These calculated values have been blurred a little, so none is exact

formula	space group	case	method	remark	transition level above valence band (-3/-4) [eV]
HfO2	Pca21	Si atom occupying a Hf site beside Mg substituting for Hf	approximate HSE06	some electrons of Mg_Hf–Si_Hf(-4) may be the host's own; Mg_Hf–Si_Hf(-4) may not be converged	5.6